Machine-learning estimates, not calculations

{"compound": "HfZrO4", "space_group": "Pc", "system": "Ta on Hf's site next to Ti on Zr's site, an ordered alloy", "method": "ML-estimated HSE06", "binding energy for all-neutral constituents [eV]": 1.18}
{"compound": "zinc-blende InP", "system": "complex of Re replacing an In atom and an extra, interstitial C atom", "method": "surrogate HSE06", "binding energy of the 0 complex [eV]": 1.3}
{"compound": "zinc-blende GaP", "system": "single Ag atom replacing Ga in the first coordination shell of the Se_P substitutional defect", "method": "estimated HSE06", "binding energy (positive if they attract) (Ag_Ga(-1) + Se_P(+1) → Ag_Ga–Se_P(0)) [eV]": 0.72}
{"compound": "bulk 2H-MoS2", "system": "single Ag atom replacing Mo and Ta on the Mo sublattice on neighbouring sites", "method": "surrogate HSE06", "complex binding energy with E_F at the conduction band's bottom [eV]": -0.81}
{"compound": "zircon-type ZrSiO4", "system": "Al on the Si sublattice with an extra Co atom between lattice sites as its nearest neighbour", "method": "surrogate HSE06", "binding energy (positive if they attract) (Al_Si(-1) + Co_i(-1) → Al_Si–Co_i(-2)) [eV]": -0.13}
{"compound": "monoclinic HfO2", "space_group": "P21/c", "system": "Lu occupying one Hf site directly beside substitutional N on the O site", "method": "ML-predicted HSE06", "neutral binding energy [eV]": 1.63}
{"compound": "α-quartz SiO2", "system": "F interstitial directly beside substitutional Ca on the Si site", "method": "ML-estimated HSE06", "binding energy when E_F lies at mid-gap [eV]": -0.26}
{"compound": "wurtzite ZnO", "space_group": "P63mc", "system": "Ga on Zn's site next to interstitial C", "method": "ML-HSE06", "binding energy of the pair in charge state +2 [eV]": -0.62}
{"compound": "MgO", "space_group": "Fm-3m", "system": "Li on Mg's site next to interstitial Mn", "method": "ML-estimated HSE06", "binding energy (positive if they attract) (Li_Mg(-1) + Mn_i(+3) → Li_Mg–Mn_i(+2)) [eV]": 2.03}
{"compound": "α-Al2O3", "system": "nearest-neighbour configuration of Ta occupying one Al site and a single Cl atom replacing O", "method": "estimated HSE06", "pair binding energy (Cl_O(+1) + Ta_Al(+1) → Cl_O–Ta_Al(+2)) [eV]": -0.27}
{"compound": "wurtzite GaN", "system": "S in place of one N atom beside substitutional Hf on the Ga sublattice", "method": "surrogate HSE06", "charge-neutral pair binding energy [eV]": -0.75}
{"compound": "wurtzite AlN", "space_group": "P63mc", "system": "vacancy of Al next to interstitial vanadium (V, which isn't a vacancy)", "method": "estimated HSE06", "binding energy ((V_Al–vanadiumᵢ)[+1] from V_Al[-1] + vanadiumᵢ[+2], > 0 is attractive) [eV]": 4.98}